| crystal | space group | case | functional | result |
|---|---|---|---|---|
| Ca$_2$NbO$_6$Y | P2$_1$/c, No. 14 | - | ML-PBEsol, of the electrons alone, at long wavelengths | optical anisotropy Δn 0.030 |
| Cu2Pd(NH3)2(CN)6 | P-3m1 | - | ML-r2SCAN + spin-orbit coupling | r2SCAN band gap with spin-orbit coupling 2.23 eV |
| C$_2$O$_6$Pd | P2$_1$/c, No. 14 | - | ML-r2SCAN+rVV10 | heat capacity per unit mass at constant volume and 298 K 0.569 J g⁻¹ K⁻¹ |
| R-3m CdCN2(01-12) on P3121 BaZnO2(0001) | - | - | ML-r2SCAN+rVV10 | shortest nearest-neighbour distance across the interface 2.04 Å |
| V4Ag4TeSe3O24 | Cc | at 300 K | ML-r2SCAN | median phonon MFP for thermal transport 5.1 nm |
| BaLaSi$_4$ | Imm2, No. 44 | - | ML-r2SCAN | reflectance at 550 nm 44.0 % |
| TiMnSi | Amm2 | - | ML-r2SCAN | E$_{form}$ (SOC) -0.58 eV per atom |
| Ti4Fe9ReSn | P4/mmm | - | ML-r2SCAN | imaginary dielectric function ε$_2$ (interband only) at 3 eV 19.5 |
| RbCr2OsO6 | C2/m | - | ML-r2SCAN+U shifted to the HSE06 gap | refractive index in the long-wavelength limit 2.10 |
| AgCaS$_3$Sr | Cmcm, No. 63 | - | ML-r2SCAN+rVV10 | E$_{coh}$ with spin-orbit coupling 4.25 eV per atom |
| O$_4$PSn | I$\bar{4}$, No. 82 | - | ML-r2SCAN + spin-orbit coupling | SOC-induced valence-band spin splitting 0.32 meV |
| InPt$_2$Rh | F$\bar{4}$3m, No. 216 | - | ML-r2SCAN | transverse speed of sound 1.76 km/s |
| OSiTe | P2$_1$/c, No. 14 | - | ML-HSE06 | n 2.17 |
| Ag$_3$TaTe$_4$ | P$\bar{4}$3m, No. 215 | - | ML-GW (G0W0@r2SCAN) | estimated min. direct gap (incl. SOC) 2.55 eV |
| CrCu$_3$Pd$_9$Se$_3$Zn$_{14}$ | P$\bar{3}$m1, No. 164 | - | ML-r2SCAN | bulk resistivity × electron mean free path 21.2 ×10⁻¹⁶ Ω m² |
| HgHoNi | Pnma, No. 62 | - | ML-r2SCAN | reflectance at 550 nm 55.6 % |
| K2LaNpTiAl2O11 | P-1 | - | ML-r2SCAN + spin-orbit coupling | energy separation of the spin-split conduction bands 0.0 meV |
| AuCu$_4$Sc | F$\bar{4}$3m, No. 216 | - | ML-r2SCAN | imaginary dielectric function ε$_2$ (interband only) at 1 eV 22.7 |
| GeO$_5$Sn$_3$ | Pbcm, No. 57 | - | ML-r2SCAN+rVV10 | estimated smallest direct band-gap energy E$_g$,dir 1.88 eV |
| InAs$_{0.875}$P$_{0.125}$/In$_{0.6875}$Al$_{0.125}$Ga$_{0.1875}$As$_{0.5}$P$_{0.5}$ heterostructure (substrate: GaAs$_{0.75}$P$_{0.25}$(001)) | - | - | ML-HSE06 + spin-orbit coupling | estimated bandgap of In$_{0.6875}$Al$_{0.125}$Ga$_{0.1875}$As$_{0.5}$P$_{0.5}$ 1.29 eV |
| Ba3Mn3In4Co3Cu2 | C2/m | - | ML-r2SCAN | imaginary dielectric function ε$_2$ (interband only) at 3 eV 10.3 |
| Y8As3Se5 | R-3m | - | ML-r2SCAN+rVV10 | daylight transmittance of a 10 nm film 84.0 % |
| Ba2ZnIn7 | P-4m2 | - | ML-r2SCAN | atomic volume 29.4 Å^3/atom |
| Fe$_3$O$_{14}$PaRa$_3$Si$_2$ | P321, No. 150 | - | ML-r2SCAN+U | saturation magnetisation μ_0M_s 0.164 T |